Estimates for ideal, clean interfaces

1. P-6m2 WN(10-12) on Fm-3m CaS(100): ML-estimated r²SCAN+rVV10 (remark: this method failed a lab check: work of separation) ideal work of separation (W_sep) 1.37 J/m²
2. Zr₅Te₆(10-10)/Pt₂Te₃(0001): ML-estimated r²SCAN+rVV10 ideal work of separation (W_sep) 0.37 J/m²
3. I4mm BaSrTi2O6(110) [perovskite (100)] on Pnma SrZrO3(010): ML-estimated r²SCAN+rVV10 ideal work of separation (W_sep) 3.07 J/m²
4. Ba₂PdF₆(100)/Ba₂In₂O₅(100): ML-estimated r²SCAN+rVV10 ideal work of separation (W_sep) 1.81 J/m²
5. BaPdS₂(110)/SrAs(10-10): ML-estimated r²SCAN+rVV10 ideal work of separation (W_sep) 0.75 J/m²
6. K₂PdCl₄(111)/LaOCl(001): ML-estimated r²SCAN+rVV10 ideal work of separation (W_sep) 0.27 J/m²
7. Fe₄N(110)/ThRh₃(100): ML-estimated r²SCAN+rVV10 ideal work of separation (W_sep) 4.68 J/m²
8. NiSb(10-10)/Sr₃P₂O₈(01-15): ML-estimated r²SCAN+rVV10 (remark: this method failed a lab check: work of separation) ideal work of separation (W_sep) 0.37 J/m²